{"compound": "non-crystalline Ge₀.₆₂Te₀.₂₇La₀.₁₁", "method": "ML-r2SCAN+rVV10", "remark": "a learned potential made the glass", "density [g/cm³]": 5.54}